Estimates, from a fitted model

Columns: ML-estimated shear modulus [GPa]; ML-estimated bulk modulus B [gigapascals]; ML-estimated melting temperature [K]
Cr$_3$NO: 112 198 1871
Cd$_3$Sb$_{1.99}$Te$_{0.01}$: 12.8 44.9 749
Ni$_2$Ba: 19.2 60 1161
ErCo1.5Gd0.5In: 38.6 82 1334
Bi$_3$In$_4$YbLi$_2$Sb: 17.0 39.5 734
TiCa$_2$GeO$_6$: 106 178 1952
In$_2$Nd$_2$SrS$_7$: 30.6 69 1420
YGe3Ni2: 57 119 1405
Cr$_2$P$_{0.08}$Ge$_{0.92}$C: 87 177 1648
Nd2SrAl2Se7 [I4/mmm]: 26.8 51 1380
Ir$_3$Sr$_3$KBrF$_{22}$: 14.5 29.7 701
Al$_2$Mg$_3$Ge$_3$O$_{12}$: 85 161 1897
Nb$_{0.6}$Ti$_{0.4}$C$_{0.994}$: 212 280 3362
Nb2P0.9As0.1C: 142 232 2637
Mg$_3$As$_{1.4925}$Bi$_{0.4975}$Li$_{0.0025}$Se$_{0.0075}$: 20.1 50 1397
Ni$_{0.82}$Pt$_{0.18}$: 82 202 1687
Ce$_2$Sr$_3$I$_6$O$_{21}$: 24.5 51 1099
Ca$_{0.97}$Lu$_{0.03}$B$_2$: 84 115 2152
Eu$_2$Rb$_8$Cs$_3$I$_{12}$Br$_3$: 6.0 12.5 883
Cu$_2$Ga$_{0.2}$Ge$_{0.8}$Se$_3$: 23.2 53 1017
monoclinic Co$_{17}$Ge$_2$N$_4$ [P2$_1$/m, #11]: 76 212 1316
MgGaNi2: 46.9 127 1403
RuTi$_6$SiC$_4$: 131 190 2459
ZrB$_2$Ir$_3$: 150 308 2416